## orthorhombic yttrium orthoscandate (YScO$_3$) (Imm2, no. 44)
ML-r2SCAN, quasi-harmonic to first order results
mean linear thermal expansion at 300 K by r2SCAN: 6.7 10⁻⁶/K

## CaZn2Si (P21/c)
ML-r2SCAN, quasi-harmonic to first order results
mean linear thermal expansion at 300 K by r2SCAN: 17.0 10⁻⁶/K

## monoclinic Ru$_2$La$_4$Ca (P2$_1$/m, no. 11)
ML-r²SCAN results
mean linear thermal expansion at 300 K: 10.2 ppm/K

## orthorhombic Pd$_2$CaSi (Pnma, no. 62)
ML-r2SCAN, quasi-harmonic to first order results
mean linear thermal expansion at 300 K by r2SCAN: 13.5 10⁻⁶/K

## tetragonal FeLaGe$_3$ (I4mm, no. 107)
ML-r²SCAN results
mean linear thermal expansion at 300 K: 13.3 ppm/K

## cubic Ag$_2$La (Fd$\bar{3}$m, no. 227)
ML-r²SCAN results
mean linear thermal expansion at 300 K: 16.2 ppm/K

## monoclinic Ca$_3$In$_3$CuSiSn$_6$ (C2/m, no. 12)
ML-r2SCAN, quasi-harmonic to first order results
mean linear thermal expansion at 300 K by r2SCAN: 18.5 10⁻⁶/K

## tetragonal Mg$_2$GeSe$_4$ (P4/n, no. 85)
ML-r2SCAN, quasi-harmonic to first order results
mean linear thermal expansion at 300 K by r2SCAN: 11.8 10⁻⁶/K

## Y2MoFe3 (R-3m)
ML-r²SCAN results
mean linear thermal expansion at 300 K: 10.1 ppm/K

## cubic Pd$_{20}$Th$_3$P$_6$ (Fm$\bar{3}$m, no. 225)
ML-r2SCAN, quasi-harmonic to first order results
mean linear thermal expansion at 300 K by r2SCAN: 13.5 10⁻⁶/K

## hexagonal Co$_9$FeMgHf$_2$B$_6$ (P6$_3$mc, no. 186)
ML-r2SCAN, quasi-harmonic to first order results
mean linear thermal expansion at 300 K by r2SCAN: 8.2 10⁻⁶/K

## monoclinic ThBaRb$_2$O$_4$ (P2/m, no. 10)
ML-r2SCAN, quasi-harmonic to first order results
mean linear thermal expansion at 300 K by r2SCAN: 13.8 10⁻⁶/K

## tetragonal TiRhSbO$_6$ (P4$_2$nm, no. 102)
ML-r2SCAN, quasi-harmonic to first order results
mean linear thermal expansion at 300 K by r2SCAN: 3.9 10⁻⁶/K

## CaYGe2 (Cmcm)
ML-r²SCAN results
mean linear thermal expansion at 300 K: 13.9 ppm/K

## monoclinic Ti$_2$Ta$_2$Zr$_3$C$_4$Se$_2$ (Cm, no. 8)
ML-r2SCAN, quasi-harmonic to first order results
mean linear thermal expansion at 300 K by r2SCAN: 6.6 10⁻⁶/K

## melilite-type MgSr$_2$Ge$_2$O$_7$
ML-r²SCAN results
mean linear thermal expansion at 300 K: 10.1 ppm/K

## cubic GaYb$_3$Sb$_4$ (P$\bar{4}$3m, no. 215)
ML-r2SCAN+rVV10 results
mean linear thermal expansion at 300 K: 10.1 ppm/K

## tetragonal CuZr (P4/nmm, no. 129)
ML-r2SCAN, quasi-harmonic to first order results
mean linear thermal expansion at 300 K by r2SCAN: 10.0 10⁻⁶/K

## ZrTiBi4 (Pmna)
ML-r2SCAN+rVV10, quasi-harmonic to first order results
mean linear thermal expansion at 300 K by r2SCAN: 12.7 10⁻⁶/K

## Nb3Sb (Pm-3n)
ML-r²SCAN results
mean linear thermal expansion at 300 K: 7.0 ppm/K

## hexagonal NiLu$_6$Te$_2$ (P$\bar{6}$2m, no. 189)
ML-r²SCAN results
mean linear thermal expansion at 300 K: 13.3 ppm/K

## KVTeO5 (P21/c)
ML-r2SCAN, quasi-harmonic to first order results
mean linear thermal expansion at 300 K by r2SCAN: 18.1 10⁻⁶/K

## orthorhombic Os$_2$CaO$_6$ (Pmc2$_1$, no. 26)
ML-r2SCAN, quasi-harmonic to first order results
mean linear thermal expansion at 300 K by r2SCAN: 4.7 10⁻⁶/K

## Nd9Ga4Si2Te11P3 (R3c)
ML-r2SCAN, quasi-harmonic to first order results
mean linear thermal expansion at 300 K by r2SCAN: 12.2 10⁻⁶/K